Machine-learning estimates, not calculations

estimated r2SCAN+rVV10 run on Nb2Se(100) [C2/m] on germanium(110) [Fd-3m] (remark: this method failed a lab check: work of separation) finished: work of separation = 1.65 J/m²